# Approximate values from a learned model for possibly hypothetical materials

crystal  symmetry  theory  remark  result
a-Te₆₃Si₂₄Ag₈Se₅  -  ML-r2SCAN+rVV10  a learned potential made the glass  density (d) 5.1 g/cm³
CePa3Se8  R-3m  ML-r2SCAN+rVV10  -  unscreened plasma frequency 0.7 eV
monoclinic La₅YTi₁₀IrO₃₂  C2  ML-DFT (r2SCAN)  -  hole effective mass mh* 13 mₑ
amorphous Si44Al34Y22 oxynitride with 20% N  -  ML-DFT (r2SCAN)  a learned potential made the glass  estimated energy gap including band tails 3.7 eV